Estimates, from a fitted model

Table. ML-estimated elastic constant C44 [GPa].
F<sub>2</sub>, 1.7
Cs3Li3NiF8, 13
CsZnF<sub>3</sub> (cesium trifluorozincate), 22
Al9 Ni2 Sr1, 54
C1 S1, 1.3
Zr<sub>0.06</sub>Ti<sub>0.94</sub>B<sub>1.97</sub>, 260
Cs0.95Rb0.05O1.87, 2.3
Hf<sub>0.76</sub>Y<sub>0.24</sub>O<sub>1.909</sub>, 90
DyCd20Co2, 27
YAs<sub>0.92</sub>P<sub>0.08</sub>O<sub>4</sub>, 62
NdAu₀.₇Hg₀.₃, 28
Sr<sub>0.94</sub>Ca<sub>0.06</sub>FeO<sub>2</sub>, 47
Ba(HSe)2, 12
ZnH<sub>2</sub> (zinc dihydride), 14
Fe<sub>0.1</sub>Co<sub>0.9</sub>, 120
Pd<sub>0.62</sub>V<sub>0.38</sub>, 110
Ba<sub>2</sub>MnCu<sub>0.186</sub>Ag<sub>1.674</sub>Se<sub>2</sub>O<sub>2</sub>, 34
Al<sub>0.8</sub>Co<sub>6.32</sub>W<sub>0.704</sub>Ti<sub>0.176</sub>, 140
Ca1 F4 Rb2, 13
Bi1 Mg3, 21
Bi1 F6 In1 (No. 148), 23
Br2 Ce2 O5 Sr3, 30
Ag1 Bi1 Cs2 H6, 9
Dy1 I1 S1, 9
MgCo3Hg, 50
Al<sub>1.3</sub>Co<sub>0.7</sub> (No. 221), 80
Pm-3n Zr3Si, 58
Au1 O4 P1, 17
Ca1 La1, 23
NbB12, 270
Fe0.05Ga2.875Ca0.081Mg0.069Al1.9Si3O12, 70
K2SBr6, 9